MgScMn2InCo6 (space group Cmmm)
functional: ML-r²SCAN
solar absorptance αs (opaque): 45.4 %

Ta6Nb9RhAu8 (space group Immm)
functional: ML-r²SCAN
solar absorptance αs (opaque): 36.0 %

RhNbW (space group C2/m)
functional: ML-r²SCAN
solar absorptance αs (opaque): 35.7 %

Zr7Al5Ni8 (space group Fd-3m)
functional: ML-r²SCAN
solar absorptance αs (opaque): 41.1 %

Y10Si6Ge4B3P2Rh10 (space group C2/m)
functional: ML-r²SCAN
solar absorptance αs (opaque): 51.0 %

Ho2Sc (space group P6_3/mmc)
functional: ML-r²SCAN
solar absorptance αs (opaque): 45.1 %

Ru3Ga (space group Pm-3n)
functional: ML-r²SCAN
solar absorptance αs (opaque): 28.9 %

Ni3IrRh (space group Pm-3m)
functional: ML-r²SCAN
solar absorptance αs (opaque): 23.8 %

ErMgNi4 (space group F-43m)
functional: ML-r²SCAN
solar absorptance αs (opaque): 35.7 %

Y2PdZn2 (space group C2/m)
functional: ML-r²SCAN
solar absorptance αs (opaque): 35.3 %

Sc2W2Ge2Nb (space group P222_1)
functional: ML-r²SCAN
solar absorptance αs (opaque): 45.3 %

Li2PdPtIn (space group P3m1)
functional: ML-r²SCAN
solar absorptance αs (opaque): 29.9 %

Ac2Ir2O7 (space group Fd-3m)
functional: ML-r²SCAN
solar absorptance αs (opaque): 74.9 %

YZnMoGe (space group P4/nmm)
functional: ML-r²SCAN
solar absorptance αs (opaque): 46.7 %

CaLa2O2 (space group I4/mmm)
functional: ML-r²SCAN+rVV10
solar absorptance αs (opaque): 56.9 %

ScPd2Ni (space group I4/mmm)
functional: ML-r²SCAN
solar absorptance αs (opaque): 44.1 %

MgZrRu2H6 (space group Fm-3m)
functional: ML-r²SCAN
solar absorptance αs (opaque): 45.0 %

La2Pr3B6As4Ru5 (space group P4mm)
functional: ML-r²SCAN
solar absorptance αs (opaque): 52.6 %

Co2PtSe4 (space group Fd-3m)
functional: ML-r²SCAN
solar absorptance αs (opaque): 48.8 %

Ca2RuRhAl4 (space group Amm2)
functional: ML-r²SCAN
solar absorptance αs (opaque): 38.7 %

Ti3AuN2 (space group P6_3/mmc)
functional: ML-r²SCAN
solar absorptance αs (opaque): 37.6 %

BaCrRh2Ga4 (space group R-3m)
functional: ML-r²SCAN
solar absorptance αs (opaque): 45.5 %

Zr12Zn3In3Cu5Pd (space group P4mm)
functional: ML-r²SCAN
solar absorptance αs (opaque): 42.7 %

Rh4TiIn3 (space group P4/mmm)
functional: ML-r²SCAN
solar absorptance αs (opaque): 46.5 %